Task: estimate the ML-DFT (r2SCAN) result for Cs2Eu7Ge2Au7 (Pmmm).
Answer: energy of formation -0.72 eV per atom

Task: estimate the ML-DFT (r2SCAN) result for Pt4C3O2 (R-3m).
Answer: bulk modulus 113 GPa

Task: estimate the ML-r²SCAN+rVV10 result for Ga(010) on top of β-YF3-structured YF3(001) (remark: this method failed a lab check).
Answer: work of separation 0.48 J/m²

Task: estimate the ML-r²SCAN+rVV10 result for amorphous S-As-Te (33 at.% As and 31 at.% Te, balance S) (remark: a learned potential made the glass).
Answer: Young's modulus 17.0 GPa

Task: estimate the ML-DD-RSH-CAM result for lithium on the calcium site in Ti2CaO5 (Pbam) (remark: further charges may be stable).
Answer: transition level above valence band (0/-1) 1.88 eV

Q: What does ML-r²SCAN with HSE06's shift give for amorphous TaHfSiON (20.4 at.% Ta, 7.2 at.% Hf, 3.8 at.% Si, 59.7 at.% O and 8.9 at.% N) (remark: a learned potential made the glass; this method failed a lab check)?
A: The predicted Tauc gap is 4.04 eV.

Task: estimate the ML-DFT (r2SCAN) result for InRh4Zr3 (Pmma).
Answer: bulk modulus 171 GPa

Q: What does ML-r²SCAN+U give for AlMn3CsO8 (Cm)?
A: The hole mass is 9.4 m_e.